A fitted model's guesses for known or invented materials (not first-principles results):

compound & symmetry & system & theory & remark & result \\
\hline
CaAg2O2 & I41/amd & Cl on O's site & ML-r2SCAN with HSE06 band edges & further charges may be stable & trap level E$_t$ − E$_v$ (+/0) 2.20 eV \\
amorphous Ti41Hf27Sn24Zr8 oxide & - & - & ML-r2SCAN+rVV10 & a learned potential made the glass & mass density ρ$_m$ 6.31 g/cc \\
monoclinic La$_4$MgBeO$_8$ & P2$_1$/m & - & ML-r²SCAN & - & bulk modulus B 131 GPa \\
amorphous Hf$_{0.8}$Zr$_{0.2}$O$_2$ & - & - & ML-r2SCAN with HSE06's shift & a learned potential made the glass; this method failed a lab check & predicted E$_g$ (Tauc) 5.31 eV \\
tetragonal CaNi$_4$Si$_2$ & P4$_2$/mnm & (100) facet & ML-r²SCAN & - & surface energy γ 1.65 J/m² \\
hexagonal Rh$_3$UO$_6$Cl$_3$ & P6$_3$/m & - & ML-r²SCAN & without LO-TO splitting & highest phonon wavenumber at q = 0 (without LO–TO splitting) 759 cm-1 \\
a-ZrO$_2$/largely disordered ScPt interface & - & - & ML-r²SCAN & a learned potential made the glass; this method failed a lab check & eWF 3.59 eV \\
Rb2Pd9Se7S9 & P21/m & - & ML-r2SCAN and r2SCAN+rVV10 & - & total (electronic + ionic) dielectric constant 12.9 \\
orthorhombic Ca$_2$ScGaS$_5$ & Cmc2$_1$ & - & ML-r²SCAN & - & modulus of rigidity 29.8 GPa \\
monoclinic Ba$_3$(GaO$_3$)$_2$ & C2/c & - & ML-r²SCAN & - & ε$_{inf}$ 3.50 \\
C2/c LiTa$_3$O$_8$(110)/R3c BiAlO$_3$(11$\bar{2}$0) interface & - & - & ML-r2SCAN+rVV10 with HSE06 band edges & - & band offset VBM(film) − VBM(substrate) -1.03 eV \\
monoclinic Tb$_2$In$_3$Sb$_3$Se$_6$S$_6$ & Cc & (111) facet, from the bulk band edges & ML-HSE06 & 4f levels left out & ionization potential (IP) 6.03 eV \\
Fm$\bar{3}$m Ar(100)/P2$_1$3 ZrOS(110) interface, coincidence cell 2 & - & - & ML-r2SCAN+rVV10 with HSE06 band edges & - & band offset VBM(film) − VBM(substrate) -4.41 eV \\
monoclinic zinc pyroarsenate & C2/c & Ge substituting for As, growth conditions giving the lowest defect formation energy & ML-r2SCAN with HSE06 band edges & further charges may be stable & defect formation energy with E$_F$ halfway between the VBM and CBM 1.42 eV \\
orthorhombic Mg$_2$SeTe & Pna2$_1$ & - & ML-r²SCAN & - & isotope-pure κ$_{ph}$ at room temperature, averaged over directions (BTE, r2SCAN) 8.0 W/(m K) \\
cubic TiNb$_7$ & Im$\bar{3}$m & - & ML-r²SCAN & - & predicted electronic band gap 0.00 eV \\